A neutral F vacancy in Ba7Sc2Se6F8 (space group C2/m) (F-rich) was studied in ML-r2SCAN, where its defect formation energy equals 6.58 eV.

Neutral v_O in BaZn2(AsO4)2 (space group R-3) (at the O-rich extreme) was studied in ML-PBEsol, where its defect formation energy equals 2.08 eV.

Within ML-r2SCAN, neutral v_Pd in FePdPtScO6 (space group Cccm) (at the Pd-rich extreme) is found to have a defect formation energy of 1.99 eV.

Neutral v_N in HfTi2N2 (space group R-3m) (at the N-rich extreme) was studied in ML-r2SCAN, where its defect formation energy equals 4.15 eV.

Within ML-r2SCAN, neutral v_Te in AgGaSnTe4 (space group I-4) (at the Te-rich extreme) is found to have a defect formation energy of 1.52 eV.

Within ML-r2SCAN, neutral v_As in NbRhAs2 (space group Pnma) (at the As-rich extreme) is found to have a defect formation energy of 2.08 eV.

Within ML-r2SCAN, neutral v_Lu in LuTa3O9 (space group P21/m) (at the Lu-rich extreme) is found to have a defect formation energy of 14.82 eV.

Neutral v_Pd in Hf6PdNb3 (space group P21/m) (at the Pd-rich extreme) was studied in ML-r2SCAN, where its defect formation energy equals 2.81 eV.

Neutral v_Se in AgSeF5 (space group Cc) (at the Se-rich extreme) was studied in ML-r2SCAN, where its defect formation energy equals 4.83 eV.

Neutral v_Na in NaTaO2 (space group R3m) (at the Na-rich extreme) was studied in ML-r2SCAN, where its defect formation energy equals 1.25 eV.

A neutral Ir vacancy in MoIrPt2 (space group I4/mmm) (Ir-rich) was studied in ML-r2SCAN, where its defect formation energy equals 1.43 eV.

Neutral v_Li in Li3MgPd2 (space group Pmm2) (at the Li-rich extreme) was studied in ML-r2SCAN+rVV10, where its defect formation energy equals 1.11 eV.

Within ML-r2SCAN+rVV10, neutral v_Bi in CsCo2Bi2 (space group C2/m) (at the Bi-rich extreme) is found to have a defect formation energy of 1.64 eV.

Within ML-r2SCAN, neutral v_N in Ca2NAt (space group R-3m) (at the N-rich extreme) is found to have a defect formation energy of 3.37 eV.

Within ML-r2SCAN+rVV10, neutral v_S in PbTb2S4 (space group P2/m) (at the S-rich extreme) is found to have a defect formation energy of 4.08 eV.

A neutral N vacancy in TiWN4H2 (space group Pm) (N-rich) was studied in ML-r2SCAN+rVV10, where its defect formation energy equals 1.25 eV.

Within ML-HSE06+D3, neutral v_Se in SnGe4PbSe2S5 (space group Pmc21) (at the Se-rich extreme) is found to have a defect formation energy of 2.01 eV.

A neutral Hf vacancy in HfBi2 (space group I4/mmm) (Hf-rich) was studied in ML-r2SCAN+rVV10, where its defect formation energy equals 1.12 eV.

Within ML-r2SCAN, neutral v_O in KNa11BiP3O16 (space group Cm) (at the O-rich extreme) is found to have a defect formation energy of 3.26 eV.

Neutral v_C in ZrTi2C3 (space group Immm) (at the C-rich extreme) was studied in ML-r2SCAN, where its defect formation energy equals 0.48 eV.

Within ML-r2SCAN+rVV10, neutral v_Se in Cu5Se3 (space group Pmmn) (at the Se-rich extreme) is found to have a defect formation energy of 1.71 eV.

Within ML-r2SCAN, neutral v_Zn in NbZn2SbO7 (space group C2/c) (at the Zn-rich extreme) is found to have a defect formation energy of 6.41 eV.

Within ML-r2SCAN, neutral v_O in C8H13NO5S (space group Cmc21) (at the O-rich extreme) is found to have a defect formation energy of 2.41 eV.

Within ML-r2SCAN, neutral v_Mg in MgZnBeO3 (space group P6322) (at the Mg-rich extreme) is found to have a defect formation energy of 8.41 eV.